Rough figures, taken from calculations and perturbed at random

N on Si's site next to interstitial H in diamond cubic Si was studied in approximate HSE06, where its neutral-state association energy equals 2.38 eV. The N_O-Sc_Hf pair in HfZrO4 (Pc) (an ordered alloy) was studied in approximate HSE06, where its 0/-2 thermodynamic level (from VBM) equals 2.13 eV. Within approximate HSE06, substitutional Ge on the C site as a nearest neighbour of substitutional O on the C site in C (Fd-3m) is found to have a transition level above valence band (+1/0) of 1.93 eV. Sn_int(+2) in Ga2O3 (β-phase) was studied in approximate r2SCAN, where its migration energy (along [0 1 0]) equals 0.65 eV.